A fitted model's guesses

amorphous Ni61In31Ga8 oxide; ML-r2SCAN+rVV10 (remark: a learned potential made the glass); density 6.2 g/cm³
amorphous Ta74N26; ML-r2SCAN (remark: a learned potential made the glass); density 15.2 g/cm³